Estimates, from a fitted model

For each compound: ML-estimated elastic modulus E [GPa]; ML-estimated Debye characteristic temperature [K]; ML-estimated formation enthalpy [eV/atom]
Al<sub>11</sub>O<sub>8</sub> | 210 700 -2.33
MgTiV | 100 390 0.04
Si<sub>5</sub>Ni<sub>4</sub>Pt | 210 440 -0.48
Ti<sub>2</sub>Nb<sub>4</sub>V<sub>3</sub>As | 220 390 -0.32
LaPdCN | 120 310 -0.79
LiAl<sub>5</sub>H<sub>3</sub>N<sub>6</sub> | 140 700 -1.19
Fe<sub>0.46</sub>Co<sub>0.54</sub> | 220 480 -0.12
Cu<sub>4</sub>P<sub>2</sub>O | 90 280 -0.39
NP | 140 530 -0.02
Si2Rh | 130 390 -0.50
Ca<sub>3</sub>CoN<sub>3</sub> | 110 430 -0.82
Hf0.3Nb0.7Al2 | 240 510 -0.45
NiTeH2O5 | 130 460 -1.20
Co1.7Pt0.3 | 220 390 -0.06
Ti0.38Ta0.477Zr0.053V0.09C | 500 660 -0.83
TaCu5 (F-43m) | 180 330 0.01
Ti0.28Nb0.72C | 500 830 -0.81
HfMn<sub>5</sub> | 190 380 -0.14
La2GeW3O10 | 170 390 -2.55
Ni<sub>2</sub>GaC<sub>2</sub> | 160 410 0.11
Zr<sub>2</sub>Hf<sub>3</sub>Sn<sub>2</sub>C<sub>3</sub> | 240 390 -0.92
CoCrAu | 180 310 0.03
Ni<sub>7</sub>Ge<sub>2</sub> (Cmmm) | 220 420 -0.25
NaZr2N3 | 220 530 -1.58
ZrNiBi | 130 260 -0.48
NiSi<sub>0.94</sub>B<sub>0.06</sub> | 200 490 -0.41
La<sub>2</sub>C<sub>2.746</sub>Ga<sub>0.2</sub> | 110 320 -0.37
Re<sub>5</sub>Ge<sub>3</sub> | 250 290 0.00
Cu<sub>2</sub>P (Pnnm) | 120 330 -0.13
GaSi3B | 170 530 -0.03
Rb4PrAl3B12O26 | 71 420 -2.85
Al<sub>4</sub>Pd<sub>3</sub> | 180 400 -0.83